At the ML-DFT (r2SCAN) level, NaBiCd2O4 (Pm) shows a static dielectric constant of 13.
At the ML-r2SCANh level, Sr7Ca7C6N12F16 (P-1) shows a static dielectric constant of 9.